Estimates, from a fitted model

# ML-estimated thermal conductivity κ [W/(cm K)]; ML-estimated bulk modulus B [gigapascals]; ML-estimated Vickers hardness H_V [HV]; ML-estimated melting point [K]; ML-estimated volume per atom [Å³]
La₈Fe₁₈P₁₁, 0.0429 115 720 1626 15.87
P₂NiIr, 0.107 197 918 1442 13.37
Ca3Si3Rh2O12, 0.058 162 1470 1935 10.97
ScYErYbSi4O14, 0.0380 157 1079 2113 12.51
K0.7Ag0.3InSe2, 0.0069 24.0 119 1027 29.7
Ba₂Sr₇F₁₈, 0.0352 66 158 1599 16.96
Y₂Zr₂O₇, 0.0221 167 1275 2538 13.08
Y2GaP3O12, 0.0315 111 827 1570 12.13
Cu₀.₁Ag₀.₉BiSe₂, 0.00454 55 68 977 25.0
Zn₀.₆₅Mg₀.₃₅Se, 0.0409 59 154 1545 23.7
Ba0.85Ca0.15S, 0.0240 48.7 236 2119 30.9
cubic K₀.₇₅Na₀.₂₅Br (Fm-3m), 0.0191 16.3 10.5 930 33.8
NaAlGe₃MoO₁₁, 0.0225 61 628 1265 14.01
Cd₀.₄₄Zn₀.₅₆Te, 0.0257 45.1 96 1299 30.3
TbLaO₃, 0.0217 143 686 2519 15.37
TaTe₁.₆₅Se₀.₃₅, 0.0309 45.1 208 1527 25.6
BaAlSn₃, 0.189 44.4 221 1003 29.5
Gd₂.₉Pb₀.₁Fe₅O₁₂, 0.0412 156 1073 1848 12.12
Fe1.08Te0.3Se0.7, 0.0313 34.7 209 1231 19.61
CeSb₁₂Ir₀.₈Rh₃.₂, 0.0224 97 514 1313 23.7
Tm2MgTe4, 0.0150 42.3 214 1585 32.9
Os0.35Ru0.65AsS, 0.104 154 1037 1554 16.11
MgAg₈S₅, 0.00301 62 75 1164 19.60
Ti₂SiP, 0.279 146 780 2045 14.99
TbSbRh, 0.088 111 472 1820 21.0
ZnSnAs₁.₃₆P₀.₆₄, 0.0288 65 522 1064 24.2
SbTe (C2/m), 0.0105 36.8 84 827 31.7
Ta₂SnS₆, 0.0228 46.5 226 1359 21.3
MnBiAu, 0.0181 64 157 878 23.1
Yb₁.₇Er₀.₃Mn₂O₇, 0.0322 211 1426 2002 10.79
Yb₁.₇₅Sc₀.₂₅Si₂O₇, 0.0409 152 1077 2152 12.37
TlFe₃O₃, 0.0277 79 410 1231 13.41